formula  theory  ρ [g/cm3]
amorphous 56.1Ta2O5–30.8Al2O3–13.1TiO2 (mol%)  an ML model of a learned potential  5.61
amorphous 63.3Ta2O5–33.3SiO2–3.3Y2O3 (mol%)  an ML model of a learned potential  5.69